Estimates, from a fitted model

Columns: ML-estimated E_g [eV]; ML-estimated atomic volume [Å³]; ML-estimated heat conductivity [W/(m K)]; ML-estimated formation energy [eV/atom]
Pb4Ge3S9Cl2, 2.30, 24.9, 0.66, -0.61
AsCaCeO, 1.13, 21.7, 2.5, -2.54
Ru0.95Ni0.05S1.9, 1.27, 14.67, 15, -0.68
Li4W0.3Te0.7O5, 4.00, 9.24, 2.3, -2.10
Al0.95Sc0.05AsO4, 6.09, 13.80, 5.0, -2.33
CdS0.52Te0.48, 1.66, 28.7, 2.9, -0.62
Mg0.25Zn0.75Se, 2.97, 23.5, 5.0, -1.01
RbEuGeS4, 1.74, 26.4, 1.3, -1.37
RhGaS4, 1.51, 17.98, 9, -0.63
KIn(ClO3)4, 6.24, 15.83, 1.4, -0.49
Rb3GaAs2, 1.10, 35.9, 1.0, -0.57
GeI1.92Br0.08 [P-3m1, #164], 2.37, 35.3, 0.8, -0.28
Zn3Cu2Sb6Se14, 1.02, 25.1, 0.9, -0.39
Na1.94Cu0.06Sn2Hg3S8, 2.26, 25.5, 0.76, -0.57
Zn3Bi3N5, 0.98, 15.79, 4.3, 0.10
NiAg2SbPdSe9, 0.70, 22.6, 0.67, -0.22
Cd(TaO3)2, 3.92, 12.14, 3.7, -2.75
CuGe2HfSi2O11, 3.64, 12.85, 3.6, -2.55
HgInAlTe4, 1.41, 32.8, 0.9, -0.43
Li2O1.83S0.17, 4.98, 9.13, 3.1, -2.05
EuRbSb, 0.80, 40.5, 1.2, -0.95
Na2Se0.94O0.06, 2.11, 25.2, 3.6, -1.21
Sr8Fe2.5Al7.5B12O41, 3.21, 11.17, 3.9, -3.03
B0.2Ni0.8N, 1.27, 9.20, 20, -0.01